* (1 0 0) Na2CdCl4 surface in #62: ML-r2SCAN E_surf 0.2 J/m²
* interface of CdS with In0.3125Al0.625Ga0.0625As0.5Sb0.5, (110) orientation, at the in-plane lattice constant of ZnSe0.8125Te0.1875: ML-HSE06 + spin-orbit coupling (remark: this method failed a lab check) CBO (In0.3125Al0.625Ga0.0625As0.5Sb0.5 − CdS) 0.8 eV
* Pd(111) coating on HfO2(001) (baddeleyite structure): ML-r²SCAN+rVV10 (remark: this method failed a lab check) interface separation energy 1.4 J/m²
* Au(001) coating on TiSi(001) (FeB type): ML-r²SCAN+rVV10 (remark: this method failed a lab check) interface separation energy 2.8 J/m²
* amorphous B2O3-HfO2-SiO2 (33.1 mol% HfO2 and 16.5 mol% SiO2, balance B2O3): ML-r²SCAN+rVV10 (remark: a learned potential made the glass) density 3.7 g/cm3
* SiO2–crystalline ZrN interface: ML-r2SCAN (remark: a learned potential made the glass; this method failed a lab check) EWF 3.1 eV
* amorphous S27As73: an ML model of a learned potential density 3.9 g/cm3
* YCuTeS in #14, Ni on the Cu site: ML-r²SCAN with HSE06 band edges (remark: further charges may be stable) trap level E_t − E_v (0/+) 0.3 eV
* Ge2AsPd6W3 in #190: ML-r2SCAN free-carrier plasma frequency 2.8 eV
* ordered BeTe0.6Se0.4 in #119, Bi on the Te site: ML-r²SCAN with HSE06 band edges (remark: further charges may be stable) trap level E_t − E_v (-/0) 1.1 eV
* CaTiCuGa in Pmm2: ML-r2SCAN free-carrier plasma frequency 2.8 eV
* cubic K2Pt(110) on top of orthorhombic CaH2(001): ML-r²SCAN+rVV10 (remark: this method failed a lab check) work of separation per unit area 0.6 J/m²
* Ca4Rh2Ge2O11 in #5: ML-r2SCAN ε_s 14
* SrCaCoF7 in #4: ML-r²SCAN+U conduction-band effective mass 48 m0
* YGG garnet, Zn on the Ga site: an ML model of the study of a defect (r²SCAN, against HSE06's band edges) (remark: further charges may be stable) mid-gap defect formation energy in the most favourable chemical-potential limit 0.4 eV
* Ba2AlO3F in P4/nmm: ML-r2SCAN high-frequency relative permittivity 3.4
* (1 0 1) Hf5TaC6 surface in #15: an ML model of the study of adsorption in HSE06+D4 (starting from r²SCAN+rVV10's structures) adsorption energy E_ads of CO calculated using HSE06 with the D4 dispersion correction -1.3 eV
* monolayer GeS on Pt(110): ML-r²SCAN+rVV10 unrelaxed work of separation W_sep 3.7 J/m²
* Al2O3–MnRu interface: ML-r2SCAN (remark: a learned potential made the glass; this method failed a lab check) EWF 4.4 eV
* Fm-3m SrF2(110) on P4mm BaTiO3(110), fit 3: ML-r²SCAN+rVV10 (remark: this method failed a lab check) work of separation per unit area 1.0 J/m²
* interface of AlxGa1−xSb (x = 0.6875) with AlxGa1−xSb (x = 0.4375), (001) orientation, at the in-plane lattice constant of GaSb: ML-HSE06 + spin-orbit coupling (remark: this method failed a lab check) VBO (Al0.6875Ga0.3125Sb − Al0.4375Ga0.5625Sb) -0.1 eV
* (0 1 0) HfTa2C surface in #65: ML-r2SCAN vacuum work function 4.0 eV
* Mn3S5 in #85: ML-r2SCAN formation energy per atom -0.8 eV per atom
* Tb2SbN in #129, neutral Tb-site vacancy, Tb-rich conditions: ML-r²SCAN+rVV10 formation enthalpy 5.5 eV
* PtZrO4 in #109: ML-r2SCAN (remark: without LO-TO splitting) ω_max(Γ) 769 cm^-1
* MnNpF4 in I41/amd: ML-HSE06 predicted E_gap 3.3 eV
* NiPd3N in Pm-3m, (100) surface: ML-r2SCAN vacuum work function 4.9 eV
* interface of InxGa1−xAs (x = 0.8125) with GaAs1−xSbx (x = 0.6875), (110) orientation, at the in-plane lattice constant of InP: ML-HSE06 + spin-orbit coupling (remark: this method failed a lab check) CBO (GaAs0.3125Sb0.6875 − In0.8125Ga0.1875As) 0.7 eV
* 1L SnO contacted by Ti2CCl2: ML-r²SCAN+rVV10 unrelaxed work of separation W_sep 0.2 J/m²
* La2MnO5 in #14, O-site vacancy: an ML model of the study of a defect (r²SCAN+rVV10, against HSE06's band edges) (remark: further charges may be stable) mid-gap defect formation energy in the most favourable chemical-potential limit 0.3 eV
* Sr8Ta7O24 in #156: ML-r2SCAN compression modulus 151 GPa
* a-SiO2/(W,Ta)O_x/a-HfO2 (W:Ta = 75:25 in the interlayer): ML-r2SCAN (remark: a learned potential made the glass; this method failed a lab check; the HfO2 is largely crystalline) change in threshold voltage -0.22 V